crystal  symmetry  system  functional  result
C2H6O2S  P21  O migration by the vacancy mechanism, charge: -2, path: the easiest  ML-HSE06 on a learned potential's paths  activation barrier for hopping 0.87 eV
rhombohedral BiGdCa2O6  R3  -  ML-HSE06 hybrid DFT  estimated energy gap 3.52 eV